Approximate values: calculated results with some random noise added.

This section concerns beryllium occupying Ge or Si lattice sites at the interface of Si₀.₅Ge₀.₅ on (111)-oriented silicon (impurity sheet density 1.95×10¹⁴ cm⁻²) (remark: the alloy is an ordered stand-in), whose energy change on moving the impurity from the main interface site to the Si site in the first atomic layer of Si₀.₅Ge₀.₅ in approximate r²SCAN is 0.04 eV.
Within approximate r²SCAN, the energy change on moving the impurity from the main interface site to the As site in the first atomic layer of GaAs for Te replacing As at the interface between AlAs and the GaAs(001) substrate (impurity sheet density 1.56×10¹⁴ cm⁻²) comes to 0.02 eV.
With approximate HSE06, the energy at the Al site in the second atomic layer of AlN relative to the main interface site for Cd replacing Al or Ga at the interface of AlN grown on GaN(0001) (impurity sheet density 2.85×10¹⁴ cm⁻²) is -0.02 eV.
With the approximate HSE06 functional, the energy for Ga-site substitution in the Al₀.₅Ga₀.₅As interior with respect to the main interfacial site for Zn replacing Al or Ga at the interface of Al₀.₅Ga₀.₅As grown on GaAs(001) (impurity sheet density 1.56×10¹⁴ cm⁻²) works out to about 0.14 eV.
Our approximate HSE06 estimate of the energy change on moving the impurity from the main interface site to the Ga site in the first atomic layer of GaAs for Zn in place of Al or Ga at the interface of Al0.25Ga0.75As on GaAs(001) (1.56×10¹⁴ per cm²) is -0.07 eV.
For the E_rel (substitutional, Ge atomic layer 2, main interface site = 0) for a substitutional Tl impurity (Ge or Si site) at the Ge-on-Si(111) interface (impurity sheet density 1.95×10¹⁴ cm⁻²), the approximate r²SCAN value is about 0.1 eV.
What does approximate r²SCAN give for the energy for Si-site substitution in the Si₀.₅Ge₀.₅ interior with respect to the main interfacial site of Ga in place of Ge or Si at the interface of Si0.5Ge0.5 on Si(111) (1.95×10¹⁴ per cm²) (remark: the alloy is an ordered stand-in)? -0.05 eV.
The table lists the approximate HSE06 E_rel (substitutional, Ge atomic layer 2, main interface site = 0) for a substitutional Sb impurity (Ge or Si site) at the Ge-on-Si(110) interface (impurity sheet density 1.59×10¹⁴ cm⁻²) as about 0.01 eV.
Approximate HSE06 puts the energy for As-site substitution in the Al₀.₂₅Ga₀.₇₅As interior with respect to the main interfacial site for S replacing As at the interface between Al₀.₂₅Ga₀.₇₅As and the GaAs(001) substrate (impurity sheet density 1.56×10¹⁴ cm⁻²) at -0.07 eV.
Result for O in place of As or P at the interface of In0.5Ga0.5P on GaAs(001) (1.56×10¹⁴ per cm²), approximate r²SCAN level, E(As site, GaAs atomic layer 3) − E(main interface site): 0.50 eV.
For C in place of Ge or Si at the interface of Si0.75Ge0.25 on Si(110) (1.19×10¹⁴ per cm²) (remark: the alloy is an ordered stand-in), approximate HSE06 gives the site energy w.r.t. the main interface site (substitutional, 1st Si atomic layer) as about -0.01 eV.
This section concerns B in place of Ga or In at the interface of In0.25Ga0.75N on GaN(0001) (2.85×10¹⁴ per cm²), whose energy change on moving the impurity from the main interface site to the Ga site in the first atomic layer of GaN in approximate r²SCAN is about 0.6 eV.
